# Learned estimates of DFT results for real and hypothetical materials (not first-principles results)

According to ML-DFT (r2SCAN), LaScCo8Ga2 in P6/mmm has a product of resistivity and electron mean free path along the most favourable axis of 13 ×10⁻¹⁶ Ω m².
According to ML-DFT (r2SCAN), Ti4RhAu in P4/mcc has a product of resistivity and electron mean free path along the most favourable axis of 18 ×10⁻¹⁶ Ω m².
At the ML-DFT (r2SCAN) level, NbTiC2 in R-3m, no. 166 shows a product of resistivity and electron mean free path along the most favourable axis of 9 ×10⁻¹⁶ Ω m².
According to ML-DFT (r2SCAN), ZrPd2Mg8 in C2/m, no. 12 has a product of resistivity and electron mean free path along the most favourable axis of 16 ×10⁻¹⁶ Ω m².
At the ML-DFT (r2SCAN) level, YZnAg3 in C2/m, no. 12 shows a product of resistivity and electron mean free path along the most favourable axis of 13 ×10⁻¹⁶ Ω m².
According to ML-r²SCAN+rVV10, TiLa2Si in R3m, no. 160 has a product of resistivity and electron mean free path along the most favourable axis of 29 ×10⁻¹⁶ Ω m².
At the ML-DFT (r2SCAN) level, UTh3Sr4N8 in R-3m, no. 166 shows a product of resistivity and electron mean free path along the most favourable axis of 31 ×10⁻¹⁶ Ω m².
According to ML-DFT (r2SCAN), Bi2GdSi2 in P4/nmm, no. 129 has a product of resistivity and electron mean free path along the most favourable axis of 17 ×10⁻¹⁶ Ω m².
According to ML-DFT (r2SCAN), Pd3P in P-62m, no. 189 has a product of resistivity and electron mean free path along the most favourable axis of 14 ×10⁻¹⁶ Ω m².
At the ML-DFT (r2SCAN) level, Nb2Se2Te in P21/m, no. 11 shows a product of resistivity and electron mean free path along the most favourable axis of 29 ×10⁻¹⁶ Ω m².
At the ML-DFT (r2SCAN) level, Ca3SbSn3 in C2/m shows a product of resistivity and electron mean free path along the most favourable axis of 29 ×10⁻¹⁶ Ω m².
According to ML-DFT (r2SCAN), Fe2SmGe2 in I4/mmm, no. 139 has a product of resistivity and electron mean free path along the most favourable axis of 17 ×10⁻¹⁶ Ω m².
At the ML-DFT (r2SCAN) level, Bi2Rh8Te in C2/m, no. 12 shows a product of resistivity and electron mean free path along the most favourable axis of 14 ×10⁻¹⁶ Ω m².
According to ML-DFT (r2SCAN), V2RuNa3S6 in C2/m, no. 12 has a product of resistivity and electron mean free path along the most favourable axis of 81 ×10⁻¹⁶ Ω m².
At the ML-DFT (r2SCAN) level, Sb2RhAg in P4/mmm, no. 123 shows a product of resistivity and electron mean free path along the most favourable axis of 12 ×10⁻¹⁶ Ω m².
According to ML-DFT (r2SCAN), Na3Cu6Ni2HgSe9 in Pm has a product of resistivity and electron mean free path along the most favourable axis of 28 ×10⁻¹⁶ Ω m².
According to ML-DFT (r2SCAN), NiCo3Sb12 in R-3, no. 148 has a product of resistivity and electron mean free path along the most favourable axis of 45 ×10⁻¹⁶ Ω m².
According to ML-DFT (r2SCAN), Ba2InSb7 in P-4m2 has a product of resistivity and electron mean free path along the most favourable axis of 19 ×10⁻¹⁶ Ω m².
At the ML-DFT (r2SCAN) level, Y6Sc3Ga8Si4Pd9 in P21/m, no. 11 shows a product of resistivity and electron mean free path along the most favourable axis of 17 ×10⁻¹⁶ Ω m².
According to ML-DFT (r2SCAN), OCoIn4 in Cmcm has a product of resistivity and electron mean free path along the most favourable axis of 18 ×10⁻¹⁶ Ω m².
According to ML-DFT (r2SCAN), Ni4Ta2Ca in C2/m, no. 12 has a product of resistivity and electron mean free path along the most favourable axis of 14 ×10⁻¹⁶ Ω m².
At the ML-DFT (r2SCAN) level, Ni10ScSr in Pmmm, no. 47 shows a product of resistivity and electron mean free path along the most favourable axis of 10 ×10⁻¹⁶ Ω m².
At the ML-DFT (r2SCAN) level, Rh2CeNaP2 in P-3m1, no. 164 shows a product of resistivity and electron mean free path along the most favourable axis of 13 ×10⁻¹⁶ Ω m².
According to ML-DFT (r2SCAN), Sn4RhLa in Cmcm, no. 63 has a product of resistivity and electron mean free path along the most favourable axis of 16 ×10⁻¹⁶ Ω m².
At the ML-DFT (r2SCAN) level, WRu11Sn2Co12Mn2 in Amm2, no. 38 shows a product of resistivity and electron mean free path along the most favourable axis of 13 ×10⁻¹⁶ Ω m².
According to ML-DFT (r2SCAN), SrPtBiO6 in P312 has a product of resistivity and electron mean free path along the most favourable axis of 47 ×10⁻¹⁶ Ω m².
At the ML-DFT (r2SCAN) level, CuHf3N in Imma, no. 74 shows a product of resistivity and electron mean free path along the most favourable axis of 15 ×10⁻¹⁶ Ω m².
According to ML-DFT (r2SCAN), Bi2AlIn8 in Immm, no. 71 has a product of resistivity and electron mean free path along the most favourable axis of 13 ×10⁻¹⁶ Ω m².
At the ML-DFT (r2SCAN) level, Ga9Ir3Sc2 in Cmcm, no. 63 shows a product of resistivity and electron mean free path along the most favourable axis of 20 ×10⁻¹⁶ Ω m².
According to ML-DFT (r2SCAN), AgRhZr in Cmcm, no. 63 has a product of resistivity and electron mean free path along the most favourable axis of 13 ×10⁻¹⁶ Ω m².
According to ML-DFT (r2SCAN), In4Ag8Sr in I4/mmm, no. 139 has a product of resistivity and electron mean free path along the most favourable axis of 14 ×10⁻¹⁶ Ω m².
According to ML-DFT (r2SCAN), AlZn11Pt4 in Fmm2, no. 42 has a product of resistivity and electron mean free path along the most favourable axis of 11 ×10⁻¹⁶ Ω m².